1. Mn6O9V2(0001) surface (space group #163): ML-r²SCAN ionization potential (IP) 3.3 eV
2. ordered Cs0.75Li0.25Cl (space group #167): ML-HSE06 estimated Eg 6.2 eV
3. fcc Ti, single calcium impurity atom: ML-r²SCAN heat of solution ΔH_sol from the pure element 2.1 eV
4. a-Sr0.8Ti0.2O1.2 on a 4H-SiC substrate: ML-r2SCAN with hybrid band edges (remark: a learned potential made the glass; this method failed a lab check) Ec(Sr0.8Ti0.2O1.2) - Ec(4H-SiC) -0.3 eV
5. Zr3Lu on amorphous HfO2 with 2 O/nm² between them: ML-r²SCAN (remark: a learned potential made the glass; this method failed a lab check) WF_eff 3.4 eV
6. AgAlAs2O7 (space group #5): ML-r2SCAN+U compression modulus 134 GPa
7. Ag2F8FrSr (space group #154): ML-r²SCAN shear modulus μ 14 GPa
8. monolayer tin diselenide supported on indium(001): ML-r2SCAN+rVV10 with HSE06 band edges (remark: this method failed a lab check) Schottky barrier to the conduction band 0.0 eV
9. Ag2Ga4La25Rh7Zn7 (space group #164): ML-r²SCAN compression modulus 51 GPa
10. AlB2GeLi3Na (space group #166): ML-r2SCAN+rVV10 compression modulus 43 GPa
11. a-LaHfSiAlOxNy (La:Hf:Si:Al = 63:15:11:11, O:N = 55:45): ML-r²SCAN (remark: a learned potential made the glass) static relative permittivity εr 24
12. a-Sc0.49Ta0.32Hf0.19O1.915: ML-r2SCAN+rVV10 (remark: a learned potential made the glass) gravimetric density 6.6 g/cm³
13. two-layer MoAg2S4 slab: ML-r2SCAN+rVV10 (remark: this method failed a lab check) ideal work of separation 0.25 J m⁻²
14. Mg3InAs3 (space group R3m), (10-11) surface: ML-r²SCAN surface energy 0.6 J m⁻²
15. Li6InGa5H9Ir3 (space group Cm): ML-r²SCAN compression modulus 67 GPa
16. N4SiSr4 (space group #218): ML-r²SCAN valence-band hole effective mass 4 m_0
17. CuZn2InSe4 (space group I-4): ML-r2SCAN+rVV10 compression modulus 66 GPa
18. As4H22PdC20N4(100) surface (space group #11): ML-r²SCAN ionization potential (IP) 4.9 eV
19. amorphous In81Bi11Fe8 oxide: ML-r2SCAN+rVV10 (remark: a learned potential made the glass) formation energy E_f -1.8 eV per atom
20. largely disordered YTi deposited on a-ZrO2, with 7 O/nm² at the interface: ML-r²SCAN (remark: a learned potential made the glass) unrelaxed interfacial separation energy per unit area 4.1 J m⁻²
21. H37C23SN3O3 (space group #2): ML-HSE06 estimated Eg 4.1 eV
22. monolayer GeS on Ti(0001): ML-r2SCAN+rVV10 with HSE06 band edges (remark: this method failed a lab check) Schottky barrier to the conduction band 1.4 eV
23. AsGaNa15P9Si4 (space group #44), substitutional Se impurity at the As site: ML-DD-RSH-CAM (remark: further charges may be stable) (0/1+) thermodynamic transition level above the valence band edge 1.8 eV
24. beryllium telluride (110) covered by iridium: ML-r²SCAN interfacial energy per unit area (γ_int) 1.4 J m⁻²